Crystal, Space group, Case, Functional, Defect formation enthalpy ΔHf [eV]
lead hafnate (PbHfO₃), R3c, "neutral O monovacancy, μ_O at the O-rich limit", ML-DFT (r2SCAN), 5.7
BaHf4O6, P4/mmm, "neutral O vacancy, O-rich", ML-DFT (r2SCAN), 6.3
Na₃PTe₄, I-42m, "neutral Na monovacancy, μ_Na at the Na-rich limit", ML-r2SCAN+rVV10, 2.3
Ba2TeS, R3m, "neutral Te vacancy, Te-rich", ML-r2SCAN+rVV10, 4.3
RhSbO₄, Imma, "neutral Rh monovacancy, μ_Rh at the Rh-rich limit", ML-DFT (r2SCAN), 4.4
Sc₃HfLa₃Ca₃Si₂O₁₈, Cc, "neutral Si monovacancy, μ_Si at the Si-rich limit", ML-DFT (r2SCAN), 12.5
ScPd2Si, Fm-3m, "neutral Pd vacancy, Pd-rich", ML-DFT (LDA), 0.9
K₂Li₂Te₂Pd, P-42₁m, "neutral Te monovacancy, μ_Te at the Te-rich limit", ML-DFT (r2SCAN), 3.5
Ru₆Ir₉Ni₂Mg, Pmn2₁, "neutral Ir monovacancy, μ_Ir at the Ir-rich limit", ML-DFT (r2SCAN), 1.6
strontium selenate (SrSeO₄), Cmcm, "neutral O monovacancy, μ_O at the O-rich limit", ML-DFT (r2SCAN), 1.3
Zn₃TeSe₂, Cc, "neutral Zn monovacancy, μ_Zn at the Zn-rich limit", ML-r2SCAN+rVV10, 3.0
Sc4GaC3, P63/mmc, "neutral Ga vacancy, Ga-rich", ML-DFT (r2SCAN), 1.3